Estimates from a network trained on simulations for known or invented materials (not simulated directly).

With ML-DFT-r2SCAN, we obtain for amorphous S50Hf50 oxide (remark: a learned potential made the glass) a dielectric constant κ (static) of 8.9.